formula  space group  system  functional  remark  result
Ti6Mn4SiGeO24  Cmmm, orthorhombic  -  ML-r2SCAN+U  -  estimated E_gap 1.27 eV
I4/mmm RbAgO(101) on Pnma Cs2S(001)  -  -  ML-r2SCAN+rVV10 with HSE06 band edges  -  VBM of RbAgO relative to Cs2S -0.63 eV
ZnAlAsS  R3m  -  ML-r²SCAN  -  B0 74 GPa
GeAl2  Cmmm  -  ML-r²SCAN  -  ωp 9.50 eV
Ru4Al3Si5  Amm2, orthorhombic  (001) surface plane  an ML model of the study of adsorption in HSE06+D4 (starting from r2SCAN+rVV10's structures)  -  HSE06-D4 adsorption energy of CO -1.30 eV
In0.375Ga0.625As0.3125P0.6875/Si1−xGex (x = 0.5625) heterostructure on a (001) GaAs substrate  -  -  ML-HSE06 with spin–orbit coupling  this method failed a lab check  CBM of Si0.4375Ge0.5625 relative to In0.375Ga0.625As0.3125P0.6875 -0.22 eV
ordered GeSe0.875S0.125  P-1, triclinic  Al incorporated on the Ge sublattice  ML-r2SCAN+rVV10 with HSE06 band edges  further charges may be stable  (0/−) CTL above the VBM 0.81 eV
Ca4HfTi3PdAu3  Pmm2, orthorhombic  vacancy-mediated Au self-diffusion, path: the easiest  ML-r2SCAN on a learned potential's paths  -  diffusion energy barrier 1.61 eV